Calculated results with some random noise added

Co, Ta_Co-V_Co pair, hcp
functional: approximate r2SCAN
migration barrier (in all three dimensions): 0.36 eV

W, Pt on the W site paired with a W vacancy, bcc
functional: approximate r2SCAN
migration energy (in all three dimensions): 1.99 eV

BN in F-43m, -4 state of Mg_B bound to a nearest-neighbour B vacancy, zinc-blende
functional: approximate HSE06
remark: The guest and the vacancy have formal charges of one sign, so they may repel, and be kept together only by the definition
kinetic barrier to long-range diffusion (in all three dimensions): 2.81 eV

Ga2O3 in C2/m, chlorine migration by the interstitial mechanism, β-phase, charge +1
functional: approximate HSE06
rate-limiting migration barrier (along [0 1 0]): 0.01 eV

LaAlO3, interstitially diffusing P with charge +5, rhombohedral
functional: approximate r2SCAN
remark: r2SCAN's barrier changed by +0.54 eV from the smaller supercell to the larger, so it may not be converged in the cell's size
migration barrier (in all three dimensions): 1.92 eV

AlAs, interstitial O, q = 0, zinc-blende
functional: approximate r2SCAN
remark: The program warned of excitonic_instability at the lowest form or on the highest hop, so an electronic state may not be the lowest
rate-limiting migration barrier (in all three dimensions): 1.37 eV

YOF in R-3m, interstitial S diffusion, rhombohedral, charge +2
functional: approximate r2SCAN
remark: In r2SCAN a form with the displaced host atom further from the guest, or the host further rearranged, lies up to 0.6 eV below the lowest compact form; In r2SCAN the search met a form with two or more host atoms on other elements' sites, 2.3 eV under the path's top
hopping barrier for long-range diffusion (within the (0 0 1) plane): 1.73 eV

TiC, Pd_Ti + V_Ti complex, rock-salt
functional: approximate r2SCAN
remark: The search reached its limit of time before it had tried every likely hop, so a lower path is likelier than usual; The C atoms round a vacancy of Ti can bond to each other in many ways, of which a search meets only some
activation energy for migration (in all three dimensions): 6.2 eV